Estimated by a model fitted to DFT

When a complex of an Y_Zr substitution and an extra, interstitial Co atom in Hf0.5Zr0.5O2 in hafnia's polar orthorhombic form, with Hf and Zr in alternate (001) planes is calculated with ML-predicted HSE06 (remark: shallow levels aren't counted), the E_C − ε(-1/-2) is 0.52 eV.
When substitutional Ta on the Ga sublattice next to Ta in place of one Ga atom in cubic GaAs is calculated with estimated HSE06, the complex binding energy, Ta_Ga(0) + Ta_Ga(+1) → Ta_Ga–Ta_Ga(+1) is 0.38 eV.
When yttrium replacing a strontium atom beside indium in place of one titanium atom in antiferrodistortive SrTiO3 is calculated with estimated HSE06, the binding energy with pair and constituents neutral is 3.01 eV.
We ran surrogate HSE06 on Br on Te's site next to Si on Zn's site in zinc-blende ZnTe and found that its binding energy (positive if they attract) (Br_Te(+1) + Si_Zn(+2) → Br_Te–Si_Zn(+3)) is -0.65 eV.
We ran ML-predicted HSE06 on W occupying one Hf site as a nearest neighbour of the Fe_i defect in monoclinic HfO2 (space group P21/c) (remark: shallow levels aren't counted) and found that its transition level for -3/-4 relative to the VBM is 5.6 eV.
When diffusing P interstitials with charge -1 in SiC (3C) is calculated with ML-estimated r2SCAN, the migration enthalpy is 1.61 eV.
We ran ML-r2SCAN on interstitial Br diffusion in Ga2O3 (space group C2/m) (β-phase, charge +3) and found that its rate-limiting migration barrier is 0.88 eV.
We ran ML-estimated HSE06 on hafnium at an indium site next to magnesium at an indium site in InGaZnO4 (space group P2/m) (an ordered alloy) and found that its complex binding energy with E_F at mid-gap is 0.44 eV.
When the Ba_Al-S_O complex in θ-Al2O3 is calculated with surrogate HSE06, the stabilization energy of the pair in Ba_Al(+1) + S_O(+2) → Ba_Al–S_O(+3) is 2.34 eV.
When a vacancy on the indium site paired with an extra, interstitial lithium atom in cubic In2O3 is calculated with estimated HSE06 (remark: shallow levels aren't counted), the +2/+1 level relative to the VBM is 0.44 eV.
When the Cu_Be–V_Be complex carrying total charge -2 in BeO (space group P63mc) (wurtzite) is calculated with ML-predicted r2SCAN, the energy barrier for diffusion (excluding formation) is 1.87 eV.
When the H interstitial paired with a single Mn interstitial at nearest-neighbour distance in anatase TiO2 is calculated with ML-estimated HSE06 (remark: shallow levels aren't counted), the +5/+4 ionization level above the VBM is 1.58 eV.